| formula | symmetry | system | method | remark | result |
|---|---|---|---|---|---|
| MgZrPt₆ | Cc, no. 9 | - | ML-r2SCAN | - | transverse acoustic velocity 2.3 km/s |
| Ba2CO4 | I4/mmm | neutral Ba vacancy, Ba-rich | ML-r2SCAN | - | change in total magnetic moment 1.9 μB |
| SrCaCd2As3 | C2/m | - | ML-r2SCAN + spin-orbit coupling | - | spin-orbit-induced spin splitting in the conduction band 0 meV |
| La₂YMg₂Cu₅Sb₃Te₆ | P3̄1m, no. 162 | - | ML-r2SCAN+rVV10 | - | D(E_F) with spin-orbit interaction 0.15 per eV per atom |
| La2O3 | P-3m1 | - | ML-r2SCAN | - | ω_LO,max 545 cm-1 |
| Ti₂ZrO₆ | P3̄1m, no. 162 | - | ML-r2SCAN | - | polaron mass for electrons 3.9 m_e |
| Hf₃Cu₂In₃ | P6̄2m, no. 189 | - | ML-r2SCAN | - | cohesive energy including spin-orbit coupling 4.3 eV/atom |
| Ti₇Cu₂Ni₁₄Pt₈Au | P4mm, no. 99 | - | ML-r2SCAN | - | elastic constant C12 176 GPa |
| Zr₃C | Pmmn, no. 59 | - | ML-r2SCAN | - | product of resistivity and mean free path 19 ×10⁻¹⁶ Ω m² |
| MoGa₂Zn₆ | C2/m, no. 12 | - | ML-r2SCAN | - | width of the hyperbolic frequency range 0.00 eV |
| InFe2PdBr8 | Cm | - | ML-r2SCAN+U+rVV10 | - | separation of the two highest valence bands in the VBM spin channel 0.19 eV |
| Ca₆Cu₇Mo₄Ru₄ | C2/m, no. 12 | - | ML-r2SCAN | - | daylight transmission at 10 nm thickness 21 % |
| AgMg₂TbTe₄ | I4̄2m, no. 121 | Te-site vacancy | ML-DD-RSH-CAM | further charges may be stable; 4f levels left out | acceptor level (0/-1) below E_c 0.5 eV |
| TlAgCd₂O₄ | P4/mmm, no. 123 | - | ML-r2SCAN | - | cohesive energy E_c 3.1 eV/atom |
| Zr₂O(AsO₄)₂ | C2/m, no. 12 | T/K = 300 | ML-r2SCAN | - | percentage of the inverse lifetime of heat-carrying phonons due to four-phonon collisions 26 |
| TeO₂(OH)₂ | Pc, no. 7 | - | ML-r2SCAN+rVV10 | - | highest Γ-point LO phonon wavenumber 3311 cm-1 |
| Bi3In | Fm-3m | neutral Bi vacancy, Bi-rich | ML-r2SCAN | - | change in total magnetic moment 0.0 μB |
| Mg₂Zr₂TiAl₃ | Immm, no. 71 | - | ML-r2SCAN | - | minimum plasma frequency 1.9 eV |
| Li₂AgScP₂ | Ibam, no. 72 | - | ML-DD-r2SCANH with spin-orbit coupling | - | offset of the lowest direct gap above the band gap computed with DD-r²SCANH 0.32 eV |
| C₁₃H₁₄O₃Se | P1̄, no. 2 | - | ML-r2SCAN+rVV10 | - | CB1–CB2 separation 0.1 eV |
| F-43m GaAs(100) on C2/m Pt3Si(110) | - | - | ML-r2SCAN+rVV10 | - | shortest interatomic distance across the interface 2.4 Å |
| ThTl2CrNiSe4 | C2/m | - | ML-r2SCAN + spin-orbit coupling | - | SOC-corrected r2SCAN band gap 0.4 eV |
| SbSe | P3̄m1, no. 164 | - | ML-r2SCAN+rVV10 | - | negative of the ratio of the real to the imaginary part of the permittivity at 633 nm 0.0 |
| Rb₂NaInO₃ | Cmme, no. 67 | (110) facet | ML-r2SCAN | - | predicted electronic band gap of the surface 1.8 eV |